Note: every value here is a machine-learned estimate of the named method's result; none was calculated or measured. Some random noise has been added.

If you need the neutral binding energy (referenced to the two isolated neutral defects, positive if pairing is favoured) for the V_Ga defect as a nearest neighbour of W occupying one Ga site in zinc-blende GaAs, ML-predicted HSE06 gives about 0.87 eV.
The separation energy per unit area (after relaxation, impurity kept on the side that minimizes the energy) obtained with ML-predicted r2SCAN for polar orthorhombic hafnia-type HfO2(110) coated with TiAl(101), with an amount of C equivalent to 0.90 ML at the boundary (remark: not checked against measurements) is 1.2 J/m2.
The ML-predicted HSE06 prediction for the defect-pair binding energy of substitutional Sb on the C site with the Ga_C substitutional defect as its nearest neighbour in C (Fd-3m) (remark: all defects neutral) is 2.4 eV.
Applied to VSi-ended V3Si(001) (A15 structure) covered first with 1.1e15 atoms/cm² of N and then with In(101) (remark: this method has passed no lab check, and failed one on pairs that react), ML-predicted r2SCAN+rVV10 gives the impurity-modified work of separation as 1.1 J/m2.
